Machine-learning estimates, not calculations

## β-Ga2O3 in C2/m, Fe on the Ga site next to Si substituting for O
ML-HSE06 results
fixed-charge binding energy (q = 0): 0.34 eV

## bixbyite In2O3 in Ia-3, nearest-neighbour pair of a single C atom replacing In and one C atom in place of a host O atom
surrogate HSE06 results
binding energy (positive if they attract) (C_In(+1) + C_O(+2) → C_In–C_O(+3)): 2.87 eV